Estimated by a model fitted to DFT

[ML-predicted r2SCAN+rVV10] A15 Nb3Au(110)/β-Mg2Si(110) junction (remark: this method failed a lab check: work of separation): interfacial work of separation = 3 J/m^2